Surrogate-model predictions

compound  functional  remark  work of separation [J/m²]
IrO2(101) (P42/mnm)/NbFeSb(110) (F-43m) interface  ML-predicted r²SCAN+rVV10  this method failed a lab check: work of separation  3.46
Cr3C2(100) (Pnma)/NdOBr(001) (P4/nmm) interface  ML-predicted r²SCAN+rVV10  this method failed a lab check: work of separation  0.69
Hf(0001) on an YVO4(100) substrate  ML-predicted r²SCAN+rVV10  this method failed a lab check: a work of adhesion's change between two substrates  2.37
Nb2Se(100) (C2/m)/Hf2Ge(112) (I4/mcm) interface  ML-predicted r²SCAN+rVV10  -  2.45